Calculated results with some random noise added

According to approximate HSE06, a B atom occupying a C lattice site complexed with a vanadium atom occupying a Si lattice site in 4H-carborundum has a binding energy (positive if they attract) (B_C(-1) + vanadium_Si(+1) → B_C–vanadium_Si(0)) of 0.99 eV.
According to approximate HSE06, a nearest-neighbor pair of N substituting for O and C in place of one O atom in α-Al2O3 has an energy released by the reaction C_O(+2) + N_O(0) → C_O–N_O(+2) of 3.11 eV.
According to approximate HSE06, Be on the B sublattice and N substituting for B on neighbouring sites in hexagonal BN has a binding energy (positive if they attract) (Be_B(-1) + N_B(0) → Be_B–N_B(-1)) of -0.04 eV.
According to approximate HSE06, a single Ge atom replacing Ga next to an empty N lattice site in wurtzite GaN has a defect-pair binding energy for Ge_Ga(+1) + v_N(0) → Ge_Ga–v_N(+1) of -0.16 eV.
According to approximate HSE06, a complex of N at a site normally held by O and Ta at a site normally held by Hf at nearest-neighbour separation in polar orthorhombic HfO2 (remark: some electrons of N_O–Ta_Hf(-3) may be the host's own) has a binding energy for N_O(-1) + Ta_Hf(-2) → N_O–Ta_Hf(-3) of -0.18 eV.
At the approximate HSE06 level, interstitial H in the first coordination shell of a vacant P site in zinc-blende GaP (F-43m) (remark: v_P–H_i(-2) can rearrange into a lower defect; v_P–H_i can rearrange into a lower defect; v_P can rearrange into a lower defect) shows a binding energy for v_P(-1) + H_i(-1) → v_P–H_i(-2) of 1.4 eV.
At the approximate HSE06 level, Sn on C's site next to interstitial C in C (Fd-3m) (remark: Sn_C–C_i(-1) may not be converged) shows a pair binding energy at total charge -1 of 2.98 eV.
According to approximate HSE06, the Li_Al-Si_Al pair in wurtzite AlN has an energy gain upon Li_Al(0) + Si_Al(+1) → Li_Al–Si_Al(+1) of 0.34 eV.
According to approximate HSE06, a platinum atom occupying a silicon site next to zinc on the silicon site in diamond cubic Si has a complex binding energy with E_F at the valence band's top of 1.34 eV.
According to approximate HSE06, Ti at a Mo site beside C at a S site in 2H-MoS2 (P63/mmc) has a defect-pair binding energy for C_S(0) + Ti_Mo(0) → C_S–Ti_Mo(0) of 0.39 eV.
According to approximate HSE06, N substituting for O paired with a vacancy left by a missing O atom at nearest-neighbour distance in rutile GeO2 has a neutral complex dissociation energy of 0.59 eV.
At the approximate HSE06 level, Be substituting for Ga next to a vacancy on the As site in In0.5Ga0.5As, with In and Ga in alternate (001) planes (the real alloy is mostly random) shows a binding energy of the pair in charge state 0 of 0.66 eV.